Note: every value here is a machine-learned estimate of the named method's result; none was calculated or measured. Some random noise has been added.

With the ML-predicted r2SCAN functional, the interface segregation energy (lowest-energy interface site minus semiconductor bulk site) for an interface between TiSi2 and Ge(110) containing a single Ag interstitial (remark: an idealized interface) works out to -2.1 eV.
Based on ML-predicted r2SCAN, the best-site segregation energy for substitutional B at the NbNi3 (relaxed from COD 1522733)/SiGe(001) interface (remark: an idealized interface) is estimated at about -0.84 eV.
The predicted solute segregation energy (energy with the dopant at its preferred interface site less that with it in the semiconductor) for an interstitial B atom at the interface between Be and Ge(110) (remark: an idealized interface), using ML-predicted r2SCAN, is -3.0 eV.
For the segregation energy per dopant atom of one N atom in an interstitial position at the interface of NiB on Ge(110) (remark: an idealized interface), ML-predicted r2SCAN yields -1.4 eV.
The predicted segregation energy (energy change on moving the dopant from inside the semiconductor to its most stable interface site) for C on the Si sublattice at the interface of Au2Ga (relaxed from COD 1510410) on Si(110) (remark: an idealized interface), using ML-predicted r2SCAN, is -0.17 eV.
Note that the ML-predicted r2SCAN interfacial dopant segregation energy for Hf3Si2 on Si(001) with As on a host lattice site at the interface (remark: an idealized interface) is -1.02 eV.
In this work, the minimum segregation energy (interface minus semiconductor interior, at the most favourable site) for a substitutional N atom placed at the ErBi-on-Si(110) interface (remark: an idealized interface) at the ML-predicted r2SCAN level is -3.3 eV.
We consider interstitial Mn at the boundary between Si(110) and a film of Sb (remark: an idealized interface), for which the ML-predicted r2SCAN bulk-to-interface segregation energy is 0.11 eV.
